Surrogate-model predictions

{"compound": "4H-SiC", "space_group": "P63mc, no. 186", "system": "As interstitial migration, q=+1", "method": "estimated r2SCAN", "migration barrier [eV]": 2.28}